Surrogate-model predictions

Compound  Theory  Remark  Work of separation [J/m²]
P-3m1 Ni2In3(01-11)/P4/mcc TaTe4(100) junction  ML-estimated r²SCAN+rVV10  -  1
Fm-3m CoSi2(111)/P2_13 RhSi(111) junction  ML-estimated r²SCAN+rVV10  -  4
Pm-3n Nb3Ge(100)/Pm-3m SmRh(100) junction  ML-estimated r²SCAN+rVV10  -  4.8
Pm-3m ScRh3(111)/Pm-3m LaSn3(110) junction  ML-estimated r²SCAN+rVV10  -  2.8
Cmc2_1 Ge2ON2(100)/R-3m LiCoO2(0001) junction  ML-estimated r²SCAN+rVV10  -  1.7
Pnma IrSi(010)/R-3 Y6WO12(11-20) junction  ML-estimated r²SCAN+rVV10  this method failed a lab check: work of separation  1.4
Cmcm HfGe2(010)/P6_3/mmc WB2(0001) junction  ML-estimated r²SCAN+rVV10  -  4.5
Fm-3m NiSi2(111) on Cmcm Ta3N5(110)  ML-estimated r²SCAN+rVV10  this method failed a lab check: work of separation  1.6